Surrogate-model predictions

ML-estimated hybrid DFT (HSE06) run on HfO₂ in No. 29, Ta_Hf-W_Hf finished: complex binding energy ((Ta_Hf–W_Hf)′ formed from Ta_Hf× + W_Hf′, positive means attraction) = 0.36 eV
ML-estimated hybrid DFT (HSE06) run on α-quartz GeO₂ in No. 152, Te_O-Zn_Ge finished: complex binding energy (Fermi level at the host's own trapped hole's level, positive means attraction) = 5.26 eV
surrogate hybrid DFT (HSE06) run on monoclinic ZrO₂ in No. 14, Ba_Zr-S_O finished: complex binding energy ((Ba_Zr–S_O)× formed from Ba_Zr′′ + S_O••, positive means attraction) = 1.77 eV
estimated hybrid DFT (HSE06) run on 2H-WSe₂ in No. 194, As_Se-In_W finished: complex binding energy (neutral defects, positive means attraction) = 0.35 eV
surrogate hybrid DFT (HSE06) run on wurtzite GaN, As_Ga-Cuᵢ finished: complex binding energy (EF at the CBM, positive means attraction) = 1.02 eV
surrogate hybrid DFT (HSE06) run on cubic Y₂O₃, Ca_Y-P_O finished: complex binding energy (neutral defects, positive means attraction) = 2.66 eV
ML-predicted hybrid DFT (HSE06) run on cubic diamond (C), Fᵢ-Kᵢ finished: complex binding energy (EF at midgap, positive means attraction) = 1.59 eV
ML-predicted hybrid DFT (HSE06) run on 2H-MoS2 in P63/mmc, Ni on Mo's site next to Se on S's site finished: complex binding energy ((Ni_Mo–Se_S)× formed from Ni_Mo× + Se_S×, positive means attraction) = 0.07 eV
estimated hybrid DFT (HSE06) run on zinc-blende SiC, Hf_C-N_C finished: complex binding energy ((Hf_C–N_C)•• formed from Hf_C• + N_C•, positive means attraction) = 0.01 eV
ML-hybrid DFT (HSE06) run on ordered Hf₀.₅Zr₀.₅O₂ in No. 7, Re_Zr-Sr_Hf, an ordered alloy finished: complex binding energy ((Re_Zr–Sr_Hf)′′′ formed from Re_Zr′ + Sr_Hf′′, positive means attraction) = -0.05 eV
ML-estimated hybrid DFT (HSE06) run on zinc-blende GaAs in No. 216, Ca_Ga-Ca_Ga finished: complex binding energy ((Ca_Ga–Ca_Ga)′ formed from Ca_Ga′ + Ca_Ga′ + h⁺, positive means attraction) = -0.1 eV
ML-predicted hybrid DFT (HSE06) run on beta-Ga₂O₃ in No. 12, N_O-Niᵢ finished: complex binding energy (Fermi level at the host's own trapped hole's level, positive means attraction) = -2.85 eV